Machine-learning estimates, not calculations

α-Al2O3, La_Al-S_O complex by ML-estimated HSE06 -> binding energy (Fermi level at the conduction band's bottom) 0.35 eV